According to ML-r2SCAN with HSE06 band edges, a vacant Sr site (VSr) in Sr2GeO4 in Pnma (in the growth limit that most favours this defect) (remark: further charges may be stable) has a formation energy (EF = Eg/2) of 2.18 eV.
At the ML-DFT (r2SCAN) level, CsSrDySe3 in P21/c shows a shear modulus of 20.5 GPa.
At the ML-r2SCAN+rVV10 level, the (21-31) Rb2NaCd2HgB3Se9 surface in R-3 shows a surface energy per unit area of 0.35 J m⁻².
According to ML-r2SCAN+rVV10 with HSE06 band edges, Rh(111) deposited on X2 oxyorthosilicate-type Y2SiO5(001) has a Schottky barrier Φn of 3.71 eV.
According to ML-DFT (r2SCAN), the (010) GaTiN2 surface in Amm2 has an adsorption energy E_ads of H at the r2SCAN level of -0.56 eV.
According to ML-DFT (r2SCAN), Y2NiAuSn4 in Amm2 has an E_form of -0.55 eV atom⁻¹.
According to ML-DFT (r2SCAN), NaLiV2Mo2O12 in P1 has an electronic contribution to the dielectric constant from r2SCAN of 4.78.
At the ML-r2SCAN+rVV10 with HSE06 band edges level, Pm-3m RbGeI3(110) on Pm-3m BaSnO3(100) shows a VBM of the film relative to the substrate of 2.68 eV.
At the ML-r2SCAN+rVV10 level, Cu(111) deposited on TiAl-terminated antiperovskite-type Ti3AlN(111) (remark: this method failed a lab check) shows a work of interfacial separation per unit area of 4.03 J m⁻².
At the ML-r2SCAN+rVV10 level, Pt(001) deposited on andalusite-type Al2SiO5(001) (remark: this method failed a lab check) shows a work of interfacial separation per unit area of 1.03 J m⁻².
At the ML-hybrid DFT (HSE06) level, SrNiIrO6 in P312 shows a high-frequency dielectric constant of 6.64.
At the ML-DFT (r2SCAN) level, La2Y2ThSb5 in Amm2 shows an estimated energy gap of 0.00 eV.
At the ML-r2SCAN and r2SCAN+rVV10 level, HfSe2S in P-31c shows a static dielectric constant κ of 16.0.
According to ML-r2SCAN+rVV10 with HSE06 band edges, a F-on-S substitution (FS) in Ba3Sb2S7 in C2/c (in the growth limit that most favours this defect) (remark: further charges may be stable) has a formation energy (EF = Eg/2) of 1.06 eV.
At the ML-DFT (r2SCAN) level, a dilute Hf solute in Mn in I-43m shows a solution energy relative to the elemental solute of -0.24 eV.
At the ML-DFT (r2SCAN) level, the (11-22) Ho3FeAlS7 surface in P63 (from the bulk band edges) (remark: 4f levels left out) shows a valence band maximum below the vacuum level of 5.15 eV.
According to ML-hybrid DFT (HSE06), Sr3B2N4 in Cmce has an estimated energy gap of 3.52 eV.
At the ML-DFT (r2SCAN) level, CoTi2WN5 in C2/m shows an estimated energy gap of 0.00 eV.
At the ML-DFT (r2SCAN) level, PdInGa in Pma2 shows a bare plasma frequency ωpl of 6.10 eV.
According to ML-HSE06 with spin–orbit coupling, the Zn0.5625Cd0.4375S0.3125Se0.6875–GaP heterointerface, pseudomorphic on GaAs(110) (remark: this method failed a lab check) has a VBM of the first layer relative to the second layer of -0.59 eV.
According to ML-DFT (r2SCAN), BaDy4BiO9 in P-4 has a hole mass of 6.5 m0.
According to ML-r2SCAN with HSE06 band edges, the AlGaN2(10-10)/TiB interface (remark: this method failed a lab check) has a Schottky barrier Φn of 1.51 eV.
At the ML-DFT (r2SCAN) level, amorphous Ti92Si8 oxide (remark: a learned potential made the glass) shows a static relative permittivity εr of 27.5.
At the ML-r2SCAN+rVV10 level, amorphous Si35B26Al21Ca18 oxide (remark: a learned potential made the glass) shows a density of 2.48 g/cm3.
At the ML-DD-r2SCANH with spin-orbit coupling level, ZnY3GeN5 in P2221 shows an estimated energy gap of 2.44 eV.
At the ML-r2SCAN+rVV10 level, P6/mmm YSi2(10-10) on P4/mbm Nb3B2(100), fit 3 (remark: this method failed a lab check) shows an interface separation energy of 3.97 J m⁻².
According to ML-r2SCAN+U, Zn3Fe2InO8 in P-3m1 has an estimated energy gap of 0.00 eV.
According to an ML model of a dielectric-dependent hybrid with spin–orbit coupling, Ba0.5Sr0.5ZrO3/BaZrO3 on SrZrO3(001) (remark: this method failed a lab check) has a CBM of the second layer relative to the first layer of -0.22 eV.
According to an ML model of a learned potential, amorphous Ga39Te61 has a density of 5.09 g/cm3.
According to ML-r2SCAN+rVV10 with HSE06 band edges, an As-on-Se substitution (AsSe) in Sr2Ge2Se5 in P21/c (in the growth limit that most favours this defect) (remark: further charges may be stable) has a formation energy (EF = Eg/2) of 0.92 eV.
According to ML-DFT (r2SCAN), ScZrC2 in R-3m has an αV/3 at room temperature of 6.7 ppm/°C.
At the ML-hybrid DFT (HSE06) level, a Ti-on-Al substitution (TiAl) in Al2O3 in R-3c (remark: further charges may be stable) shows an acceptor ionization energy (0/-1) of 6.32 eV.